formula  space group  case  theory  remark  result
VTa2Ba2KO9  P-3m1  -  ML-r²SCAN  -  static dielectric constant κ 39.4
BaGeZnIn2  I-4m2  -  ML-r²SCAN  -  plasma frequency ωp 3.32 eV
Y2BaSi2O7F2  P-1  (001) face, from the bulk band edges  ML-HSE06  -  ionization potential 7.12 eV
CuBi8Tl23Cl48  P1  -  ML-HSEsol  -  predicted electronic band gap 2.87 eV
Zn3TeS2  Cc  N on S's site  ML-r2SCAN+rVV10 with HSE06 band edges  further charges may be stable  (0/-1) charge transition level above the VBM 0.08 eV
Mg2Ni5Mn4Al2Ge5O24  P1  (100) surface  ML-r²SCAN  -  surface energy 1.21 J/m^2
Ca(001) on W-ended WC(0001)  -  -  ML-r2SCAN+rVV10  this method failed a lab check  separation work 1.96 J/m^2
SnAs4Se8  F-43m  300 K  ML-r2SCAN+rVV10  -  lattice thermal conductivity κl in the absence of isotopic disorder 0.94 W m-1 K-1
Lu3Hf on amorphous ZrO2  -  -  ML-r²SCAN  a learned potential made the glass  unrelaxed W_sep 4.86 J/m^2
ordered Cs0.875Li0.125Pb  C2/c  -  ML-r2SCAN+rVV10  -  hole effective mass mp* 1.09 m0
NiPdZr2  R3  -  ML-r2SCAN+rVV10  -  predicted electronic band gap 0.00 eV
La3Ni2Ir4Pd6  R-3m  -  ML-r²SCAN  -  predicted electronic band gap 0.00 eV
BiWTlO6  Pbcn  (023) face  ML-r²SCAN  -  surface energy 0.52 J/m^2
glassy Te–La–Al–O (23.6 at.% Te, 7.4 at.% La, 4.2 at.% Al and 64.7 at.% O)  -  -  ML-r2SCAN+rVV10  a learned potential made the glass  ΔEf -1.86 eV/atom
PdZnY2O6  R-3  (14-50) face  ML-RPBE  -  CH3 adsorption energy (RPBE) -0.27 eV
Sr2AgGa3  Fmmm  -  ML-r²SCAN  -  formation energy from the elements -0.48 eV/atom